Neural-network predictions (not simulated directly)

Formula & Space group & Method & Remark & κ$_L$,min [W m-1 K-1] \\
\hline
monoclinic Ag$_2$CuMg$_8$ & C2/m & ML-r2SCAN & probably metallic, and in good metals electrons carry most of the heat & 0.770 \\
triclinic Zn$_4$Be$_2$Sr$_4$Se$_5$S$_5$ & P$\bar{1}$ & ML-r2SCAN & - & 0.675 \\
tetragonal Rh$_4$Cu$_2$Zr$_2$B & I4/mmm & ML-r2SCAN & probably metallic, and in good metals electrons carry most of the heat & 1.04 \\
rhombohedral SrTi$_4$SiAg$_2$Te$_8$S & R$\bar{3}$ & ML-r2SCAN+rVV10 & probably metallic, and in good metals electrons carry most of the heat & 0.482 \\
K3Ba4(CO3)3F5 & P63mc & ML-r2SCAN & - & 0.813 \\
rhombohedral Zn$_2$Rh$_3$Ni & R$\bar{3}$ & ML-r2SCAN & probably metallic, and in good metals electrons carry most of the heat & 1.09 \\
orthorhombic GaAg$_2$BaS$_4$ & I222 & ML-r2SCAN & probably metallic, and in good metals electrons carry most of the heat & 0.566 \\
Y2Sc2SbC2Se & P-6m2 & ML-r2SCAN & probably metallic, and in good metals electrons carry most of the heat & 1.01 \\
orthorhombic NiSrAs$_2$ & Cmcm & ML-r2SCAN & probably metallic, and in good metals electrons carry most of the heat & 0.709 \\
rhombohedral Ag$_5$Al$_2$Sc$_{12}$Hf$_2$ & R$\bar{3}$m & ML-r2SCAN & probably metallic, and in good metals electrons carry most of the heat & 0.721 \\
monoclinic InAu$_6$Zr$_2$ & C2/m & ML-r2SCAN & probably metallic, and in good metals electrons carry most of the heat & 0.541 \\
orthorhombic Ga$_2$Pt$_3$Zr & Cmmm & ML-r2SCAN & probably metallic, and in good metals electrons carry most of the heat & 0.737 \\